Formula	Symmetry	System	Functional	Remark	Result
Li2Ta4O11	R-3c, No. 167	(10-11) face	ML-r2SCAN	-	ionization energy 7.37 eV
Fm-3m Al(111)/I-42d AgGaS2(101)	-	-	ML-r2SCAN+rVV10 with HSE06 band edges	this method failed a lab check	electron barrier 0.75 eV
GdIrGe2	C2/m, No. 12	-	ML-r2SCAN	-	plasma frequency 3.19 eV
Al0.0625Ga0.9375P0.6875Sb0.3125/AlAs heterojunction, coherently strained to (110)-oriented Ge	-	-	ML-HSE06 + SOC	this method failed a lab check	electron barrier from the first layer into the second -0.24 eV
La2Sc4Cu3Ni3	Cmmm	-	ML-r2SCAN	-	formation energy -0.27 eV per atom
amorphous Te0.42Al0.42Zn0.16O1.63	-	-	ML-r2SCAN+rVV10	a learned potential made the glass	density 4.68 g/cm³
film of I4/mmm In(110) on F-43m YPtSb(110), lattice match 3	-	-	ML-r2SCAN+rVV10	this method failed a lab check	work of separation 1.48 J/m²
single-layer GeS/Td-MoTe2 interface	-	-	ML-r2SCAN+rVV10	-	unrelaxed work of separation 0.31 J/m²
ordered Rb0.5Na0.5Sc5Se4S4	C2/m, No. 12	-	ML-r2SCAN+rVV10	without LO-TO splitting	highest zone-center phonon 359 cm⁻¹
K3LaO3(O2)	P21/c, No. 14	(100) face	ML-r2SCAN	-	surface energy 0.33 J/m²
film of Pmc21 AlInN2(110) [wurtzite (10-10)] on R3m InSe(0001)	-	-	ML-r2SCAN+rVV10	this method failed a lab check	work of separation 0.40 J/m²
double perovskite Ba2TmNbO6	-	Ni_Nb defect	ML-r2SCAN with HSE06 band edges	further charges may be stable; 4f levels left out	transition level above valence band (0/-1) 0.98 eV